Estimates for ideal, clean interfaces

Pd2Ge(10-10) (P-62m)/Cu3NbS4(100) (P-43m) | ML-estimated r2SCAN+rVV10 (remark: this method failed a lab check: work of separation) | work of separation: 1.3 J/m²
CdF2(111) (Fm-3m)/Ag2O(100) (Pn-3m) | ML-estimated r2SCAN+rVV10 | work of separation: 1 J/m²
V(111) (Im-3m)/IrSi(010) (Pnma) | ML-estimated r2SCAN+rVV10 | work of separation: 4.7 J/m²
Hf3AlN(010) (Cmcm)/Sc2C(0001) (P-3m1) | ML-estimated r2SCAN+rVV10 | work of separation: 2.9 J/m²